Compound  Symmetry  Case  Theory  Remark  Result
Cu3TaS4  P-43m  interstitial Ta  ML-HSE  further charges may be stable  ε(0/1-) − E_v 2.46 eV
InAs₀.₉₃₇₅Sb₀.₀₆₂₅/In₀.₀₆₂₅Al₀.₉₃₇₅As interface, coherently strained to (001)-oriented InP  -  -  ML-HSE06 with spin–orbit coupling  this method failed a lab check  valence band lineup (InAs₀.₉₃₇₅Sb₀.₀₆₂₅ measured from In₀.₀₆₂₅Al₀.₉₃₇₅As) 0.59 eV
GaIr₄Pr  P6/mmm, No. 191  (0001) slab  ML-r²SCAN  -  work function 3.55 eV
molybdenum ditelluride  P6̄m2, No. 187  As-on-Te substitution, in the growth environment that most promotes this defect  ML-r²SCAN+rVV10 with HSE06 band edges  further charges may be stable  formation energy for E_F in the middle of the band gap 0.49 eV
Rh₂Ni₉Cu₄Tb₃  P6/mmm, No. 191  -  ML-r²SCAN  -  ħω_p 3.03 eV
Ge/Ge on InP(001)  -  -  ML-HSE06 with spin–orbit coupling  this method failed a lab check  valence band lineup (first layer measured from the second layer) 0.01 eV
Pt₂Sn₃ contact to Si(110)  -  -  ML-r²SCAN with HSE06 band edges  this method failed a lab check  Schottky barrier Φ_n 0.71 eV
ZrH₂(101) [I4/mmm]/Al₂O₃(100) [C2/m] stack  -  -  ML-r²SCAN+rVV10 with HSE06 band edges  this method failed a lab check  Schottky barrier Φ_n 1.97 eV
GaNi₂Nb  Cmcm, No. 63  -  ML-r²SCAN  -  bulk modulus 201 GPa
Ga₂AgSi₂As₂  I4/mmm, No. 139  -  ML-r²SCAN+rVV10  -  formation energy 0.00 eV atom⁻¹
crystalline VWN₂/a-ZrO₂ interface, with 7 O/nm² at the interface  -  -  ML-r²SCAN  a learned potential made the glass  unrelaxed work of separation 3.80 J m-2
amorphous Ni67Hf33 oxide  -  -  ML-r²SCAN+rVV10  a learned potential made the glass  E_form -2.52 eV atom⁻¹